Ba5Ti14Nb7Si43 (C222, orthorhombic) by ML-DFT-r2SCAN -> electrical resistivity at 300 K 54 uOhm cm